# Output of a DFT surrogate for known or invented materials (not first-principles results)

The (1 1 0) facet of Zr$_8$Ti$_4$GaSi$_7$ (space group No. 42) was studied in ML-DFT-r2SCAN, where its surface energy γ equals 2.13 J m-2. Within ML-r²SCAN+rVV10, the (2 0 1) facet of C$_5$Pd$_8$ON$_2$F$_4$ (space group No. 15) is found to have a surface energy γ of 0.64 J m-2.